Neural-network predictions for materials that may not exist

ML-r²SCAN run on Ni12Ag16Ir3Se8S3 (Imma, no. 74) finished: Im ε_inter at ħω = 0.75 eV = 29.8